Machine-learning estimates for known or invented materials

compound, theory, remark, E_form [eV/atom]
non-crystalline Si0.78Ta0.22O1.055N0.703, ML-r2SCAN meta-GGA, a learned potential made the glass, -2.1
non-crystalline Si0.87La0.09Al0.04O1.407N0.352, ML-r2SCAN meta-GGA, a learned potential made the glass, -2.6
non-crystalline 35Al2O3·60.1SiO2·4.9Sc2O3, ML-r2SCAN meta-GGA, a learned potential made the glass, -3.1
non-crystalline 53.8Al2O3·21.5MgO·20TiO2·4.6SiO2, ML-r2SCAN meta-GGA, a learned potential made the glass, -3.1
non-crystalline Ge21Si17Te62, ML-r2SCAN+D3, a learned potential made the glass, 0.1
non-crystalline As18Se23S59, ML-r2SCAN+D3, a learned potential made the glass, 0.0
non-crystalline 44.4La2O3·26.5Sc2O3·29.1SiO2, ML-r2SCAN meta-GGA, a learned potential made the glass, -3.5
non-crystalline Si56As44, ML-r2SCAN+D3, a learned potential made the glass, -0.3
non-crystalline Ga9Ge40Te51, ML-r2SCAN+D3, a learned potential made the glass, 0.0
non-crystalline 55.8SiO2·26.6La2O3·14.3SrO·3.2Ta2O5, ML-r2SCAN meta-GGA, a learned potential made the glass, -3.4
non-crystalline 30.4Al2O3·51.9SiO2·17.8Sc2O3, ML-r2SCAN meta-GGA, a learned potential made the glass, -3.2
non-crystalline 65La2O3·21Ga2O3·14Ta2O5, ML-r2SCAN meta-GGA, a learned potential made the glass, -3.2
amorphous Ta50Si42Sr8 oxide, ML-r2SCAN meta-GGA, a learned potential made the glass, -3.0
amorphous S23Ga8Te40Ge29, ML-r2SCAN+D3, a learned potential made the glass, -0.1
non-crystalline Si28Se72, ML-r2SCAN+D3, a learned potential made the glass, -0.3
non-crystalline Ga4Ge36Se3S57, ML-r2SCAN+D3, a learned potential made the glass, -0.3